Surrogate-model predictions

hexagonal Co(0001) grown on cubic KBr(100) was studied in ML-estimated r²SCAN+rVV10 (remark: this method failed a lab check: work of separation), where its separation work equals 0.4 J/m^2.

cubic ScF3(110) grown on delafossite CuCrO2(1-102) was studied in ML-estimated r²SCAN+rVV10, where its separation work equals 0.88 J/m^2.

Within ML-estimated r²SCAN+rVV10, hexagonal NiSb(0001) grown on tetragonal Ti4O5(101) is found to have a separation work of 3.55 J/m^2.

cubic CrN(100) grown on orthorhombic YF3(010) was studied in ML-estimated r²SCAN+rVV10, where its separation work equals 0.61 J/m^2.